Estimates, from a fitted model

# ML-estimated highest zone-centre phonon frequency [cm⁻¹]; ML-estimated volume modulus [GPa]; ML-estimated temperature of fusion [kelvins]; ML-estimated energy of formation [eV/atom]
Rb6Lu2Ag3Bi3Cl24, 286 23 768 -1.67
Ba2Pb0.44Ni0.56TeO6, 747 110 1737 -2.19
Ti2Co3S4, 419 110 1423 -1.00
AsO, 715 16 645 -1.04
SrMn2Fe2O8, 746 110 1620 -2.07
Nd7O12, 493 150 2517 -3.67
BaRu1.6Os0.4As2, 298 77 1674 -0.66
BSe, 1045 41 1281 -0.39